## Al9YZn3 (Pm), Al–Zn antisite pair, charge: 0
ML-r²SCAN results
energy required to interchange two atoms on nearby lattice sites: -0.05 eV

## P-3m1 SrMg2Bi2(0001) on I4/mmm Ca4P2O(001)
ML-r2SCAN+rVV10 with HSE06 band edges results
valence-band offset (SrMg2Bi2 minus Ca4P2O): 1.50 eV